Estimated by a model fitted to DFT

Formula	Theory	Remark	Work of separation [J/m²]
bcc Nb(111) on top of orthorhombic La₃TaO₇(110)	estimated r2SCAN+rVV10	this method failed a lab check: work of separation	1.92
Pm-3m BaMoO3(100) on Fm-3m PbTe(100)	estimated r2SCAN+rVV10	this method failed a lab check: work of separation	0.85
Pt(001) on TiSi2(001) (C49 structure)	estimated r2SCAN+rVV10	this method has passed no lab check, and failed one on pairs that react	5.21
Fm-3m Ir(110) on C2/m Nb6C5(110)	estimated r2SCAN+rVV10	-	5
orthorhombic Fe₃C(010) on top of trigonal Ta₂C(101̄0)	estimated r2SCAN+rVV10	-	5.58
tetragonal ZnSnP₂(100) on top of orthorhombic BaTiO₃(100)	estimated r2SCAN+rVV10	-	0.64
Cmc21 WP2(010) on Pm-3m PdCu3(100)	estimated r2SCAN+rVV10	-	2.41
fcc Pd(111) on top of orthorhombic Mo₂C(101)	estimated r2SCAN+rVV10	-	4.13
cubic V₃Si(110) on top of cubic La(100)	estimated r2SCAN+rVV10	-	2.96
orthorhombic Nb₃B₄(001) on top of rutile RuO₂(100)	estimated r2SCAN+rVV10	-	4.83
cubic Co₂MnSi(110) on top of cubic Rb₂S(110)	estimated r2SCAN+rVV10	this method failed a lab check: work of separation	0.96
α-Bi₂Ti₄O₁₁(201̄) on top of trigonal Sm₂O₂S(0001)	estimated r2SCAN+rVV10	-	0.92
cubic FeNi₃(110) on top of fcc Pt(100)	estimated r2SCAN+rVV10	-	4.74
P213 FeSi(100) on Fdd2 Sr3As4(010)	estimated r2SCAN+rVV10	-	1.52
orthorhombic InGaN₂(110) [wurtzite (10-10)] on top of rhombohedral RbLuO₂(101̄4)	estimated r2SCAN+rVV10	-	0.97
hexagonal Ti(0001) on top of cubic ScAl₃(111)	estimated r2SCAN+rVV10	-	3.8
cubic ZrB₁₂(110) on top of orthorhombic HfSi₂(010)	estimated r2SCAN+rVV10	-	3.97
Pmmn RuB2(001) on P-3m1 PtSe2(0001)	estimated r2SCAN+rVV10	-	1.4
Im-3m Na(110) on Pa-3 PdAs2(110)	estimated r2SCAN+rVV10	-	1.43
rhombohedral BaTiO₃(112̄0) on top of β-K₂SO₄(100)	estimated r2SCAN+rVV10	-	0.51
P-62m Pt2Ge(10-11) on Cmcm SrSn(010)	estimated r2SCAN+rVV10	-	2.07
Sn(100)/V-ended A15-structured V₃Si(001)	estimated r2SCAN+rVV10	this method has passed no lab check, and failed one on pairs that react	2.66
Fm-3m BaO(100) on P213 FeSi(100)	estimated r2SCAN+rVV10	-	1.04
hexagonal GaS(0001) on top of tetragonal SrAu₂O₄(100)	estimated r2SCAN+rVV10	-	0.38
rutile IrO₂(110) on top of cubic Cu₃Au(111)	estimated r2SCAN+rVV10	-	2.08
Pt(001)/TaN-ended TaN(0001) (ε-TaN type)	estimated r2SCAN+rVV10	this method has passed no lab check, and failed one on pairs that react	2.69
Au(111)/CuAl2-structured Ta₂Si(101)	estimated r2SCAN+rVV10	this method has passed no lab check, and failed one on pairs that react	2.99
Rh(111)/GeO₂(101) (rutile type)	estimated r2SCAN+rVV10	this method failed a lab check: a work of adhesion's change between two substrates	1.68
cubic LaS(100) on top of cubic TbHg(110)	estimated r2SCAN+rVV10	-	1.35
hexagonal Cr₂AlC(101̄0) on top of hexagonal Tc(101̄0)	estimated r2SCAN+rVV10	-	3.11
Pb(001) on Al-ended Ti3AlC2(0001) (312 MAX structure)	estimated r2SCAN+rVV10	this method has passed no lab check, and failed one on pairs that react	1.23
L12 NbIr₃(110) on top of cubic CoGa(111)	estimated r2SCAN+rVV10	-	4.64